Estimates, from a fitted model

# ML-estimated band gap [eV]
TcP2.8Al0.2 | 0.35
ScK<sub>2</sub>Si<sub>2</sub>O<sub>6</sub>Cl | 6.27
Ga<sub>2</sub>SrSiSe<sub>6</sub> | 2.79
Li<sub>3</sub>Ge<sub>0.04</sub>P<sub>0.96</sub> | 1.84
RuS1.96Se0.01 | 1.37
P<sub>4</sub>Se<sub>3</sub>O<sub>3</sub> | 2.89
Sr3Ge0.99Sn0.01Sb2Se8 | 1.07
KGeBr3 | 2.93
Mg<sub>4</sub>ZnSe<sub>5</sub> | 3.66
HgSn2H12Cl4N6 | 3.38
Li2BaGeTe4 | 1.20
Rb<sub>2</sub>MgP<sub>9</sub>Ru<sub>3</sub>O<sub>29</sub> | 1.90
Dy<sub>5</sub>O<sub>10</sub>SmZn | 4.90
La<sub>3</sub>SmO<sub>6</sub> | 5.00
Cs2.9Rb0.1Cd2Cl7 | 4.73
YSeAs<sub>0.01</sub>B<sub>0.99</sub>O<sub>2</sub> | 3.36
Ba1.812H2.618Br0.25Cl0.75 | 3.17
Cs<sub>5</sub>EuSiHg<sub>12</sub>S<sub>18</sub> | 1.84
SnZr0.52Ti0.48Se3 | 0.75
trigonal SnB<sub>2</sub>Br<sub>2</sub>O<sub>3</sub> (space group P31m, No. 157) | 3.23
NiBe2H6 | 2.60
EuZnSn<sub>0.03</sub>Ge<sub>0.97</sub>Se<sub>4</sub> | 2.13
NaBi3(BrO2)2 | 2.82
Ta<sub>4</sub>Na<sub>2</sub>S<sub>4</sub>O<sub>19</sub> | 4.13